Neural-network predictions for possibly hypothetical materials (not calculations)

ML-r2SCAN meta-GGA run on tetragonal Tc-Pd-Au compound Tc4Pd5Au (P4/mmm, no. 123) finished: cohesive energy per atom with spin-orbit coupling (SOC) = 4.85 eV/atom
ML-r2SCAN meta-GGA run on hexagonal Ta-Co-Rh compound TaCoRh (P63/mmc, no. 194) finished: L* = 79.7
ML-r2SCAN meta-GGA run on hexagonal Gd3NiInS7 (gadolinium nickel indium sulfide) (P63, no. 173) finished: gap to the next-higher conduction band in the same spin channel = 0.00 eV
ML-HSE06 hybrid DFT run on cubic Zr-Ni-Sn compound ZrNiSn (F-43m, no. 216), substitutional Al on the Sn site (remark: further charges may be stable) finished: donor ionization energy (+/0) = 0.53 eV
ML-r2SCAN meta-GGA run on tetragonal Mn8Ba8P7NF8 (P4/nmm, no. 129) finished: average sound velocity = 3.01 km s⁻¹
ML-r²SCAN+rVV10 run on triclinic C6H10CuP2O6S (P-1, no. 2) finished: volume = 9.77 Å3/atom
ML-r2SCAN meta-GGA run on Ca4RhFe (C2/c) finished: plasmonic figure of merit −ε′/ε″ at 633 nm = 0.37
ML-r²SCAN+rVV10 run on monoclinic SnSc4Lu4GeTe8 (C2/m, no. 12) finished: spectral width of the hyperbolic regime = 0.000 eV
ML-r2SCAN meta-GGA run on monoclinic Sr-Pt-Al compound Sr2Pt2Al (C2/c, no. 15) finished: absorption cross section per particle volume (C_abs/V) for a small sphere immersed in water, 700 to 1350 nm = 5.42 μm²/μm³
ML-r2SCAN meta-GGA run on cubic Be7Ge2SbN (I213, no. 199) finished: elastic modulus = 158 GPa
ML-r2SCAN meta-GGA run on orthorhombic LaLiO3 (lanthanum lithium oxide) (Pnma, no. 62), for T = 300 K finished: median vg of heat-carrying phonons = 3.01 km s⁻¹
ML-r²SCAN+U run on triclinic Mn8O9 (manganese oxide) (P1, no. 1) finished: total magnetic moment per atom = 0.001 Bohr magnetons per atom
ML-r²SCAN shifted to the HSE06 gap run on orthorhombic MgZnSnO4 (magnesium zinc tin oxide) (Imma, no. 74) finished: theoretical maximum power conversion efficiency of a 0.5 μm thick solar cell from direct absorption = 0.2 %
ML-r2SCAN meta-GGA run on BaIn2Sn8 (C2/m) finished: ε″ (interband, 1.5 eV) = 41.4
ML-r²SCAN+rVV10 run on Y4SnClSe2 (P2/m) finished: L* = 65.1
ML-HSE06 hybrid DFT run on ZnTiO3 (R-3c) finished: electronic dipole polarizability = 7.1 Å³ per formula unit
ML-r2SCAN meta-GGA run on orthorhombic Ba-Ag-Ga compound BaAg5Ga7 (Imm2, no. 44) finished: single-crystal elastic constant C13 = 48 GPa
ML-r²SCAN+rVV10 run on cubic Cs4H3F (Pm-3m, no. 221) finished: E(VB) − E(VB−1) = 0.150 eV
ML-r2SCAN meta-GGA run on rhombohedral Mg-Pt-Ir compound Mg4Pt2Ir (R-3m, no. 166) finished: Fermi-surface rms average of vF = 7.11 ×10⁵ m/s
ML-r2SCAN meta-GGA run on orthorhombic Hf-Ti compound HfTi3 (Pmmn, no. 59) finished: lowest-energy plasmon = 8.7 eV
ML-r2SCAN meta-GGA run on rhombohedral MnGa2ZrS6 (manganese gallium zirconium sulfide) (R3, no. 146) finished: estimated dE_g/d ln V = 2.13 eV
ML-r²SCAN+rVV10 and r²SCAN run on BePd2F6 (C2/c) finished: hole Fröhlich coupling constant = 3.08
ML-r2SCAN meta-GGA run on cubic Fe-Sn compound Fe3Sn (Fm-3m, no. 225), (111) surface finished: isotropic surface stress f (tensile positive) = 0.85 N/m
ML-r²SCAN+rVV10 run on CsRbPdH2 (R3m), (01-15) surface finished: estimated Eg(surface) = 1.66 eV
ML-r2SCAN meta-GGA run on monoclinic ZnZrNbN4 (zinc zirconium niobium nitride) (P21/m, no. 11) finished: cohesive energy of the solid = 5.56 eV/atom
ML-r²SCAN+rVV10 run on trigonal SrTa2Te6 (strontium tantalum telluride) (P-31m, no. 162) finished: in-plane (ab) hole effective mass = 0.60 m0
ML-r2SCAN meta-GGA run on K2Ce7Cd7H36 (Imm2) finished: ε″ (interband, 1 eV) = 2.12
ML-r²SCAN+U run on triclinic Ba2CaAl2O6 (P-1, no. 2) finished: F_vib(100 K) = 62.0 meV/atom
ML-r2SCAN meta-GGA run on tetragonal CsNi4BO11N2 (P-4m2, no. 115) finished: average sound velocity = 2.94 km s⁻¹
ML-r2SCAN meta-GGA run on Pd3In2 (P-3m1) finished: L* = 77.7
ML-r2SCAN meta-GGA run on rhombohedral NaSmTe2 (sodium samarium telluride) (R-3m, no. 166) finished: max. phonon frequency = 181 cm^-1
ML-r²SCAN with HSE06 band edges run on orthorhombic ScNbO4 (scandium niobium oxide) (Pnc2, no. 30), substitutional Ti on the Nb site (remark: further charges may be stable) finished: donor ionization energy (+/0) = 3.99 eV